Estimates, from a fitted model

# ML-estimated Young modulus [GPa]; ML-estimated formation energy [eV per atom]
Ta<sub>2</sub>PdF<sub>12</sub>: 31.0, -2.95
V0.25Ti3.75InO3: 199, -2.14
Ti3Si0.2Ge0.8C2: 318, -0.90
Cu0.2Pd0.8: 140, -0.05
CGd<sub>3</sub>N: 142, -0.96
HfNbBeTiVC<sub>5</sub>: 421, -0.68
P63/mmc S0.86Ta0.14: 33.7, -0.52
IrNi: 339, 0.02
HfZrTaNbIr4: 251, -0.78
FeMn<sub>2</sub> (Fd-3m, #227): 207, -0.04
Fe<sub>7</sub>Rh<sub>0.04</sub>Co<sub>0.96</sub>: 196, -0.02
CsY<sub>2</sub>Ag<sub>3</sub>S<sub>5</sub>: 64, -1.39
Zr<sub>0.92</sub>Ti<sub>0.08</sub>N<sub>0.935</sub>: 392, -1.91
Ti<sub>0.03</sub>Mo<sub>0.97</sub>: 320, -0.03
Ti<sub>3</sub>Si<sub>0.69</sub>Ge<sub>0.31</sub>C<sub>2</sub>: 324, -0.90
Sc<sub>3</sub>Nb<sub>3</sub>Cr<sub>2</sub>Cd<sub>2</sub>O<sub>20</sub>: 127, -2.67